A fitted model's guesses for known or invented materials.

Nb₃Te on GaAs(110)
functional: ML-DFT (r2SCAN)
interfacial energy γ: 0.58 J/m^2

Hf₂Ga₃ on diamond(111)
functional: ML-DFT (r2SCAN)
interfacial energy γ: 3.06 J/m^2

Ti₃Pt on CdZnTe₂(110)
functional: ML-DFT (r2SCAN)
interfacial energy γ: 0.58 J/m^2

PtGe on InAlP₂(001)
functional: ML-DFT (r2SCAN)
interfacial energy γ: 0.64 J/m^2

Cu₂Sb on AlGaAs₂(001)
functional: ML-DFT (r2SCAN)
interfacial energy γ: 0.72 J/m^2

ZrSi on ZnTe(001)
functional: ML-DFT (r2SCAN)
interfacial energy γ: 0.71 J/m^2

Ta₂Se on AlN(0001)
functional: ML-DFT (r2SCAN)
interfacial energy γ: 1.54 J/m^2

ErSi on AlN(0001̄)
functional: ML-DFT (r2SCAN)
interfacial energy γ: 1.88 J/m^2